formula  functional  remark  work of interfacial separation [J/m^2]
V₃B₂(110) with a Mo₅Si₃(110) overlayer  ML-r²SCAN+rVV10  this method failed a lab check  5.34
Cu₂ZnSnS₄(100) with an Ac(100) overlayer  ML-r²SCAN+rVV10  this method failed a lab check  3.20